Learned estimates of DFT results for possibly hypothetical materials (not first-principles results):

| Crystal | Functional | Remark | Ideal work of separation [J m⁻²] |
|---|---|---|---|
| fcc Ag(111)/orthorhombic Pd$_3$B(001) | ML-r2SCAN+rVV10 | this method failed a lab check | 2.59 |